compound  theory  density [g/cm³]
amorphous As34Sb23Se11S32  an ML model of a learned potential  4.20
amorphous Si0.82Sc0.18O1.342N0.379  an ML model of a learned potential  2.65
amorphous 88.3SiO2·6.7Y2O3·5Al2O3  an ML model of a learned potential  2.54
amorphous La0.53Si0.47O1.511N0.149  an ML model of a learned potential  4.80
amorphous Ga12Ge10Sb11S67  an ML model of a learned potential  3.14
amorphous As18Sb5S70Se7  an ML model of a learned potential  2.85
amorphous 26.7Al2O3-26Ta2O5-47.3SiO2 (mol%)  an ML model of a learned potential  4.18
amorphous Sb12Te77Se11  an ML model of a learned potential  5.84
amorphous Si0.53La0.27Y0.2O0.957N0.538  an ML model of a learned potential  4.47
amorphous Ge43Te21Se36  an ML model of a learned potential  4.82
amorphous Ge6As20Se74  an ML model of a learned potential  4.13
amorphous 67.4SiO2-10.3La2O3-18.3TiO2-4Ta2O5 (mol%)  an ML model of a learned potential  3.59
amorphous Al17As29Te54  an ML model of a learned potential  5.00
amorphous 81.7SiO2-14.2Al2O3-4.1La2O3 (mol%)  an ML model of a learned potential  2.60
amorphous La48Se30Al22 oxide  an ML model of a learned potential  4.94
amorphous Mg0.95Y0.05O0.907N0.079  an ML model of a learned potential  3.03